Formula; Method; Electron barrier [eV]
Cr (110)/YF3 (010) interface; ML-r2SCAN+rVV10 with HSE06 band edges; 3.38
Ag (001)/ScN (001) interface; ML-r2SCAN+rVV10 with HSE06 band edges; -0.10
TiN(001) on CaO(110) (rock salt structure); ML-r2SCAN+rVV10 with HSE06 band edges; 1.40
Rh (001)/ZnWO4 (010) interface; ML-r2SCAN+rVV10 with HSE06 band edges; 0.82
In (101)/KCl (110) interface; ML-r2SCAN+rVV10 with HSE06 band edges; 2.51
Rh (001)/LaAlO3 (11−20) interface; ML-r2SCAN+rVV10 with HSE06 band edges; 2.04
Ru (0001)/La2SiO5 (100) interface; ML-r2SCAN+rVV10 with HSE06 band edges; 2.78
Al (001)/LaScO3 (001) interface; ML-r2SCAN+rVV10 with HSE06 band edges; 1.67
Cu3Au (111)/PbF2 (110) interface; ML-r2SCAN+rVV10 with HSE06 band edges; 2.53
NiAl (110)/LiTaO3 (11−20) interface; ML-r2SCAN+rVV10 with HSE06 band edges; 1.14
Ce (001)/KCl (110) interface; ML-r2SCAN+rVV10 with HSE06 band edges; 1.22
CoAl (110)/La-terminated La2SiO5 (010) interface; ML-r2SCAN+rVV10 with HSE06 band edges; 2.35
TiAl (101)/Si2N2O (110) interface; ML-r2SCAN+rVV10 with HSE06 band edges; 3.68
W (110)/Ti-terminated PbTiO3 (100) interface; ML-r2SCAN+rVV10 with HSE06 band edges; 0.41
Ru (0001)/KTaO3 (110) interface; ML-r2SCAN+rVV10 with HSE06 band edges; -0.07
Cd (0001)/ZnF2 (100) interface; ML-r2SCAN+rVV10 with HSE06 band edges; 0.28
Cu (111)/MgF2 (101) interface; ML-r2SCAN+rVV10 with HSE06 band edges; 3.37
TiAl (101)/NaTaO3 (001) interface; ML-r2SCAN+rVV10 with HSE06 band edges; -0.04
Cd(0001) on SrHfO3(001) (orthorhombic perovskite structure); ML-r2SCAN+rVV10 with HSE06 band edges; 2.02
Mo(110) on LiTaO3(10−10) (lithium niobate structure); ML-r2SCAN+rVV10 with HSE06 band edges; 0.98
TiN (001)/NaTaO3 (010) interface; ML-r2SCAN+rVV10 with HSE06 band edges; -0.11
Sr (111)/LiTaO3 (10−10) interface; ML-r2SCAN+rVV10 with HSE06 band edges; 0.41
Tl (0001)/PbWO4 (101) interface; ML-r2SCAN+rVV10 with HSE06 band edges; 1.55
Os (0001)/CaZrO3 (001) interface; ML-r2SCAN+rVV10 with HSE06 band edges; 2.06